Surrogate-model predictions

[ML-predicted r2SCAN] BeO (P63mc), P migration by the vacancy mechanism, wurtzite, on O's site, paired with a vacancy of O, charge -1: migration barrier = 5.41 eV
[ML-r2SCAN] tetragonal tin monoxide (P4/nmm), germanium hopping between interstitial positions, +2 charge state: migration barrier = 0.99 eV
[ML-estimated r2SCAN] corundum alumina (R3̄c), diffusion of aluminum-site manganese via aluminum vacancies, -3 charge state: migration barrier = 2.49 eV
[surrogate r2SCAN] bixbyite scandium oxide (Ia3̄), diffusion of scandium-site iron via scandium vacancies, -3 charge state: migration barrier = 2.38 eV
[surrogate HSE06] ordered zinc-blende Si₀.₅Ge₀.₅ (F4̄3m), chromium hopping between interstitial positions, neutral: migration barrier = 1.07 eV
[ML-estimated r2SCAN] Ga2O3 (C2/m), Si migration by the interstitial mechanism, β-phase, charge 0: migration barrier = 0.62 eV
[estimated r2SCAN] zinc-blende gallium phosphide (F4̄3m), diffusion of phosphorus-site carbon via phosphorus vacancies, neutral: migration barrier = 2.62 eV
[ML-estimated r2SCAN] Y2O3 (Ia-3), N migration by the interstitial mechanism, bixbyite, charge -1: migration barrier = 1.45 eV
[estimated HSE06] zinc-blende gallium antimonide (F4̄3m), diffusion of gallium-site scandium via gallium vacancies, -1 charge state: migration barrier = 1.82 eV
[estimated r2SCAN] zinc-blende aluminum arsenide (F4̄3m), tantalum hopping between interstitial positions, neutral: migration barrier = 1.9 eV
[surrogate r2SCAN] zinc-blende ZnS (F4̄3m), diffusion of zinc-site tungsten via zinc vacancies, -2 charge state: migration barrier = 1.69 eV
[ML-estimated r2SCAN] MgO (Fm-3m), He migration by the interstitial mechanism, rock-salt, charge +2: migration barrier = 1.11 eV